# Learned estimates of DFT results for real and hypothetical materials (not calculations)

| Crystal | Space group | System | Functional | Remark | Result |
|---|---|---|---|---|---|
| CdMo3Se4 | P-1 | neutral Se vacancy, Se-rich | ML-r²SCAN+rVV10 | - | energy of formation 2.9 eV |
| amorphous La40Hf32Pb18Si10 oxide | - | - | ML-r2SCAN meta-GGA | a learned potential made the glass | static dielectric constant ε_0 21 |
| Sr4Pd3Pt | Pmm2, orthorhombic | - | ML-r2SCAN meta-GGA | - | estimated bandgap 0.0 eV |
| Zn3CdPu2O9 | P-3m1, trigonal | - | ML-r2SCAN meta-GGA | - | electron effective mass m* 10 m_e |